Values estimated by a neural network for known or invented materials (not simulated directly)

crystal, symmetry, theory, remark, estimated E_gap [eV]
CsGa2H12In2Li, P-421m, ML-HSE06, -, 4.25
BaBr6KU, Pmma, ML-HSE06, -, 3.06
BiMg2NaP10Ra3, P3m1, ML-HSE06, -, 1.19
F8OP2, P2/c, ML-DD-RSH-CAM with spin-orbit coupling, -, 11.26
As2Cu3O8, P21/c, ML-HSE06, -, 3.77
Cr2LaO6Pr, P2, ML-HSE06, 4f levels left out, 4.22
Ba4TiO6, R-3c, ML-HSE06, -, 4.13
In2SSe3Zn, P1, ML-G0W0 with spin-orbit coupling, -, 2.24
AgBaScSe3, Pna21, ML-HSE06, -, 1.88
Cl9I3O8Tl28, Cmmm, ML-HSE06, -, 1.58
H8N8O7Zr8, P-1, ML-HSE06, -, 3.46
Al3Ni3Rh5Si2Ta3Zr2, F-43m, ML-HSE06, -, 0.00
Al4Fe4GaRh, R3m, ML-HSE06+D3, -, 0.00
As2N, P21/c, ML-HSE06, -, 1.32
Mn3W(VO4)6, R3, ML-HSE06, -, 2.95
K2PtSeTe, P21, ML-HSE06, -, 1.85
Cl12CsNaPdU, P-1, ML-HSE06, -, 2.24
Hg3In, C222, ML-HSE06, -, 0.00
Cl6Cs2Se, Fm-3m, ML-HSE06, -, 3.35
Co2F7Ga, C2/c, ML-HSE06, -, 5.00
H6IrPbRb, P3m1, ML-HSE06, -, 2.99
RbAl11O17, P63/mmc, ML-HSE06, -, 6.54
BaCa7Cd2Ge16O46Sn2, Pmn21, ML-HSE06, -, 3.94
La3ErS6, P4/mmm, ML-HSE06, 4f levels left out, 1.43